Machine-learning estimates, not calculations

formula & theory & remark & result \\
\hline
cubic GeTe (110) deposited on skutterudite IrAs3 (110) & ML-estimated r²SCAN+rVV10 & - & work of separation (WoS) 1.31 J/m² \\
rhombohedral CrCl3 (0001) deposited on hexagonal perovskite Ba5Nb4O15 (0001) & ML-estimated r²SCAN+rVV10 & - & work of separation (WoS) 0.36 J/m² \\
Im-3m W(100) on P63/mmc Ru2B3(10-10) & ML-estimated r²SCAN+rVV10 & - & work of separation (WoS) 5.76 J/m² \\
Pd-terminated delafossite-structured PdCoO2 (0001)–V (110) interface & ML-estimated r²SCAN+rVV10 & this method has passed no lab check, and failed one on pairs that react & interfacial cleavage energy 6.56 J/m² \\
cubic perovskite-structured KMgF3 (110)–TiAl (101) interface & ML-estimated r²SCAN+rVV10 & this method failed a lab check: a work of adhesion's change between two substrates & interfacial cleavage energy 0.71 J/m² \\
cubic ZrN (100) deposited on tetragonal SrGa4 (101) & ML-estimated r²SCAN+rVV10 & - & work of separation (WoS) 1.5 J/m² \\
Fm-3m AgBr(100) on I4/mmm La2O2Te(102) & ML-estimated r²SCAN+rVV10 & - & work of separation (WoS) 0.73 J/m² \\
GeO2 (100) (rutile type)–V (110) interface & ML-estimated r²SCAN+rVV10 & this method failed a lab check: a work of adhesion's change between two substrates & interfacial cleavage energy 4.97 J/m² \\
Pt(001) on MoSi2(110) (molybdenum disilicide structure) & ML-estimated r²SCAN+rVV10 & this method has passed no lab check, and failed one on pairs that react & interfacial cleavage energy 4.71 J/m² \\
spinel-structured ZnGa2O4 (001)–K (110) interface & ML-estimated r²SCAN+rVV10 & this method failed a lab check: a work of adhesion's change between two substrates & interfacial cleavage energy 1.09 J/m² \\
δ-ZnCl2 (100) deposited on orthorhombic CuSbS2 (001) & ML-estimated r²SCAN+rVV10 & - & work of separation (WoS) 0.67 J/m² \\
orthorhombic SrNbO3 (101) deposited on TiSi2 (010) (Cmcm) & ML-estimated r²SCAN+rVV10 & - & work of separation (WoS) 2.7 J/m² \\